Learned estimates of DFT results (not calculations)

[ML-r2SCAN with hybrid band edges] amorphous Ge0.7Ta0.3O2.15 on monolayer WS2 (remark: a learned potential made the glass; this method failed a lab check): conduction band lineup (Ge0.7Ta0.3O2.15 measured from WS2) = 0.73 eV
[ML-r2SCAN+rVV10] amorphous Ta48Zr32B13P7 oxide (remark: a learned potential made the glass): energy of formation ΔEf = -3.11 eV/atom
[an ML model of a dielectric-dependent hybrid with spin–orbit coupling] NaNb0.25Sb0.75O3–Sr0.5Ca0.5Sn0.75Ge0.25O3 heterointerface grown on La0.5Bi0.5Al0.75Sc0.25O3(001) (remark: this method failed a lab check): conduction band lineup (Sr0.5Ca0.5Sn0.75Ge0.25O3 measured from NaNb0.25Sb0.75O3) = 0.36 eV
[ML-r2SCAN] Hf in the Ru matrix (T = 900 K): free energy change per solute atom on segregation from the bulk to grain boundaries = -0.45 eV